Estimates for ideal, clean interfaces

| Compound | Functional | Remark | Ideal work of separation (W_sep) [J/m^2] |
|---|---|---|---|
| Rb₂CaH₄(001) [I4/mmm]/LiF(100) [Fm3̄m] interface | ML-estimated r²SCAN+rVV10 | - | 0.1 |
| SnS₂(0001) [P3̄m1]/RbHoSe₂(0001) [R3̄m] interface | ML-estimated r²SCAN+rVV10 | - | 0.3 |
| P4/nmm HfSiS(001) on Pm-3m TbZn(100) | ML-estimated r²SCAN+rVV10 | - | 2.3 |
| LaZn₅(112̄1) [P6/mmm]/BaS₃(100) [P4̄2₁m] interface | ML-estimated r²SCAN+rVV10 | this method failed a lab check: work of separation | 2 |